Surrogate-model predictions

1. Cu3Au (111) coating on V-terminated A15-type V3Si (111): ML-r2SCAN+rVV10 (remark: this method has passed no lab check, and failed one on pairs that react) separation work 3.47 J/m2
2. P6_3/mmc PtSn (10-10) on I-42d ZnGeAs2 (101): ML-r2SCAN+rVV10 (remark: this method failed a lab check: work of separation) ideal work of separation (W_sep) 1.13 J/m2
3. Pm-3m TiTc(100) on Pa-3 MgTe2(100): ML-r2SCAN+rVV10 (remark: this method failed a lab check: work of separation) ideal work of separation (W_sep) 2.65 J/m2
4. P4/mmm MnIr (112) on F-43m ScNiSb (110): ML-r2SCAN+rVV10 (remark: this method failed a lab check: work of separation) ideal work of separation (W_sep) 3.05 J/m2
5. Pnma PtGe (011) on Fm-3m BaS (100): ML-r2SCAN+rVV10 (remark: this method failed a lab check: work of separation) ideal work of separation (W_sep) 0.68 J/m2
6. P-6m2 MoP (10-11) on R-3m PdCoO2 (0001): ML-r2SCAN+rVV10 ideal work of separation (W_sep) 4.73 J/m2
7. Pm-3m ScPd3 (111) on Fm-3m Cu (100): ML-r2SCAN+rVV10 ideal work of separation (W_sep) 3.32 J/m2
8. Fm-3m RbBr (100) on I4/mmm Ca4Sb2O (001): ML-r2SCAN+rVV10 ideal work of separation (W_sep) 0.56 J/m2
9. P6_3/mmc Os (10-10) on Pnma LaInO3 (100): ML-r2SCAN+rVV10 (remark: this method failed a lab check: work of separation) ideal work of separation (W_sep) 2.51 J/m2
10. R-3m PtCoO2 (11-20) on Fm-3m Yb (111): ML-r2SCAN+rVV10 ideal work of separation (W_sep) 3.21 J/m2
11. P-3m1 Co2AlSi2 (0001) on Fm-3m AgBr (100): ML-r2SCAN+rVV10 (remark: this method failed a lab check: work of separation) ideal work of separation (W_sep) 1.14 J/m2
12. Fm-3m Rh2P(111) on P63/mmc Zr(10-11): ML-r2SCAN+rVV10 ideal work of separation (W_sep) 3.85 J/m2